Task: estimate the ML-r2SCAN result for the (121) surface of Hf2AlSiSn3B (Immm).
Answer: E_vac − E_F 4.27 eV

Task: estimate the ML-r2SCAN result for Pt₂TaGa (101̄1) (P6₃/mmc, no. 194).
Answer: E_vac − E_F 4.49 eV